Estimated by a model fitted to DFT

ML-estimated DFT-HSE06 run on zincblende InP [F-43m], lithium–tungsten defect pair (Li_i–W_In) (remark: shallow levels aren't counted) finished: transition level above valence band (+1/0) = 1.25 eV
estimated DFT-HSE06 run on alpha-quartz SiO2, chromium–vacancy defect pair (Cr_i–V_O) (remark: shallow levels aren't counted) finished: transition level above valence band (+2/+1) = 2.64 eV
surrogate DFT-HSE06 run on wurtzite AlN, silicon–arsenic defect pair (SiAl–AsAl) finished: binding energy (positive if they attract) (Fermi level at the conduction band's bottom) = 1.27 eV
surrogate DFT-HSE06 run on Si2N2O [Cmc2_1], Cr_i migration, orthorhombic, charge state 0 finished: migration barrier = 0.45 eV
ML-DFT-r2SCAN run on TaLiO3 [R3c], Cd_i migration, rhombohedral, charge state 0 finished: migration barrier = 1.02 eV
surrogate DFT-HSE06 run on wurtzite GaN [P6_3mc], cobalt–zinc defect pair (Co_i–Zn_Ga) finished: binding energy (positive if they attract) (Zn_Ga(-1) + Co_i(+2) → Zn_Ga–Co_i(+1)) = 1.41 eV
surrogate DFT-HSE06 run on zinc-blende CdTe [F-43m], Br on Te's site next to S on Te's site finished: binding energy (positive if they attract) (Br_Te(+1) + S_Te(0) → Br_Te–S_Te(+1)) = 0.09 eV
ML-estimated DFT-HSE06 run on cubic Sc2O3, nickel–beryllium defect pair (Ni_i–Be_Sc) (remark: shallow levels aren't counted) finished: transition level below conduction band (+3/+2) = 5.36 eV
ML-predicted DFT-HSE06 run on CuAu-I ordered GaInAs2 [P-4m2], vacancy–germanium defect pair (VIn–GeGa), modeled as an ordered alloy (remark: shallow levels aren't counted) finished: transition level above valence band (0/-1) = 0.2 eV
surrogate DFT-HSE06 run on monoclinic ZrO2 [P21/c], Cu on Zr's site next to In on Zr's site (remark: shallow levels aren't counted) finished: transition level below conduction band (-3/-4) = 1.95 eV
surrogate DFT-HSE06 run on 3C-SiC [F-43m], nitrogen–tellurium defect pair (N_i–Te_C) finished: binding energy (positive if they attract) (Fermi level at mid-gap) = 0.41 eV
estimated DFT-HSE06 run on B4 ZnO, fluorine–zirconium defect pair (F_i–Zr_Zn) finished: binding energy (positive if they attract) (between neutral defects) = 3.2 eV
ML-estimated DFT-HSE06 run on monoclinic Ga2O3, vacancy–gallium defect pair (VGa–GaO) finished: binding energy (positive if they attract) (Fermi level at the conduction band's bottom) = 1.16 eV
ML-estimated DFT-r2SCAN run on CoSi2 [Fm-3m], Sn migration by the vacancy mechanism, fluorite-type, on Si's site, paired with a vacancy of Si finished: migration barrier = 2.15 eV
ML-DFT-HSE06 run on hafnon (HfSiO4), fluorine–germanium defect pair (F_i–Ge_Hf) finished: binding energy (positive if they attract) (Fermi level at mid-gap) = 0.29 eV
estimated DFT-HSE06 run on C [Fd-3m], carbon–antimony defect pair (C_i–Sb_C) (remark: shallow levels aren't counted) finished: transition level above valence band (+1/0) = 2.05 eV